Rough figures, taken from calculations and perturbed at random.

Here the activation energy for diffusion for vacancy-mediated Re diffusion on the Ru sublattice in hcp Ru (P6$_3$/mmc) is given by approximate r²SCAN as 5.2 eV.
With the approximate r²SCAN functional, the activation energy for diffusion for vacancy-mediated Zn diffusion on the Ru sublattice in hcp Ru (P6$_3$/mmc) works out to 5.0 eV.
As for vacancy-mediated Ga diffusion on the Ir sublattice in fcc Ir (Fm$\bar{3}$m), the activation energy for diffusion with approximate r²SCAN comes out at 4.0 eV.
Approximate r²SCAN activation energy for diffusion for vacancy-mediated Co diffusion on the Ru sublattice in hcp Ru (P6$_3$/mmc): about 5.09 eV.
The activation energy for diffusion obtained with approximate r²SCAN for Sn migration by the vacancy mechanism in Au (Fm-3m, fcc, on Au's site, paired with a vacancy of Au) is 0.36 eV.
With the approximate r²SCAN functional, the activation energy for diffusion for vacancy-mediated vanadium diffusion on the Ag sublattice in fcc Ag (Fm$\bar{3}$m) works out to 1.3 eV.
We report the approximate r²SCAN activation energy for diffusion for vacancy-mediated Ru diffusion on the W sublattice in bcc W (Im$\bar{3}$m) as about 5.9 eV.
Note on Mo migration by the vacancy mechanism in Cu (Fm-3m, fcc, on Cu's site, paired with a vacancy of Cu): activation energy for diffusion with approximate r²SCAN is about 2.2 eV.
If approximate r²SCAN is used for vacancy-mediated Zn diffusion on the Ag sublattice in fcc Ag (Fm$\bar{3}$m), the resulting activation energy for diffusion is 1.72 eV.
Property: activation energy for diffusion; system: vacancy-mediated Ta diffusion on the Ru sublattice in hcp Ru (P6$_3$/mmc); approximate r²SCAN value: about 4.62 eV.
With exchange and correlation described by approximate r²SCAN, the activation energy for diffusion for Cu migration by the vacancy mechanism in Ni (Fm-3m, fcc, on Ni's site, paired with a vacancy of Ni) is about 2.5 eV.
Approximate r²SCAN | vacancy-mediated Co diffusion on the Ru sublattice in hcp Ru (P6$_3$/mmc) | activation energy for diffusion | 4.63 eV
